Estimates for ideal, clean interfaces

| Crystal | Functional | Remark | W_sep [J/m2] |
|---|---|---|---|
| C2/m Pt3Si(110) on P63/mmc Tm(0001) | estimated r2SCAN+rVV10 | - | 4.7 |
| Pb(001) on TiO2(110) (rutile structure) | estimated r2SCAN+rVV10 | this method failed a lab check: a work of adhesion's change between two substrates | 0.7 |
| orthorhombic AuSn4(110) covered by bcc tungsten(100) | estimated r2SCAN+rVV10 | - | 3.5 |
| WC-type molybdenum phosphide (10-10) covered by orthorhombic dicobalt silicide (100) | estimated r2SCAN+rVV10 | - | 4.3 |